Estimates, from a fitted model

Each compound, then its ML-estimated band gap [eV]
C6.8Sr1.2H5BrO4 4.09
Er2Ga2Br2O5 4.66
Cs2Sn3(SbTe5)2 0.75
Mg2TlF5 6.14
Ba3SiSe5 2.88
RbB5BaO9 4.28
GeSb5.75Bi0.25Te10 0.32
Sr2Ca2Bi2S 0.90
Ca6Cd5Te11Hg6S18 1.73
Al5Na3O10Zn 5.08
Cs2PbCl2Br4 2.35
Rb0.8K0.2Cl 8.06
AlInO3 4.30
CuGa0.1In0.9Te2 1.02
CsSnCl2.43Br0.57 (Pm-3m) 2.54
SrNiSiO4 (Cm) 4.16
K3Sb7P6Se4S20 2.22
Sn3Gd2(PS4)4 2.37
F0.09C2.91H9ClSi (P21/m, no. 11) 7.37
LiCd0.3Zn0.7P 1.82
Sr3Cu2(ClO2)2 1.45
Na0.6Li2.4AsO4 5.73
LaCuSe4 (P4/nbm) 1.12
PbBiS2Br 1.45